Estimated by a model fitted to DFT

The carbon-sodium pair (C_i–Na_i) in 4H-SiC was studied in ML-predicted HSE06 hybrid DFT, where its complex binding energy (> 0 is attractive) for C_i²⁺ + Na_i⁺ -> (C_i-Na_i)³⁺ equals -0.74 eV.

The calcium-copper pair (Ca_Ga–Cu_Ga) in wurtzite GaN was studied in ML-predicted HSE06 hybrid DFT, where its complex binding energy (> 0 is attractive) for E_F at the CBM equals -0.83 eV.

The indium-chromium pair (In_Hf–Cr_i) in monoclinic HfO2 was studied in ML-estimated HSE06 hybrid DFT, where its complex binding energy (> 0 is attractive) for In_Hf⁻ + Cr_i²⁺ -> (In_Hf-Cr_i)⁺ equals 0.83 eV.